Co₇Ni₂PtSn₃ (P3m1, #156) by ML-DFT (r2SCAN) -> predicted band gap E_g 0.00 eV
In₀.₄₃₇₅Ga₀.₅₆₂₅P₀.₄₃₇₅Sb₀.₅₆₂₅/In₀.₇₅Al₀.₁₂₅Ga₀.₁₂₅As₀.₀₆₂₅P₀.₉₃₇₅ (substrate: InAs₀.₄₃₇₅P₀.₅₆₂₅(110)) by ML-HSE06+SOC (remark: this method failed a lab check) -> CBO (In₀.₇₅Al₀.₁₂₅Ga₀.₁₂₅As₀.₀₆₂₅P₀.₉₃₇₅ relative to In₀.₄₃₇₅Ga₀.₅₆₂₅P₀.₄₃₇₅Sb₀.₅₆₂₅) -0.23 eV
Li10SbPSe4 (P4mm) by ML-DFT (r2SCAN) -> predicted band gap E_g 1.01 eV
a-Ge₃₃As₁₀Te₄₀Se₁₇ by ML-r2SCAN+rVV10 (remark: a learned potential made the glass) -> density 5.08 g/cm^3
amorphous Zr0.6Ti0.4O2 on GaN by ML-r2SCAN with hybrid band edges (remark: a learned potential made the glass; this method failed a lab check) -> electron injection barrier 0.91 eV
Fe(110) on Bi2O3(−101) (bismite structure) by ML-r2SCAN+rVV10 (remark: this method failed a lab check) -> work of separation W_sep 1.54 J/m^2
Al₅In₁₀Mn₃Ni₂O₃₀ (C2/c, #15), T = 300 K by ML-DFT (r2SCAN) -> lattice contribution to thermal conductivity in the isotopically pure limit 7.0 W/m-K
CuPd(110) on LiYF4(112) (scheelite structure) by ML-r2SCAN+rVV10 with HSE06 band edges -> n-type Schottky barrier 4.50 eV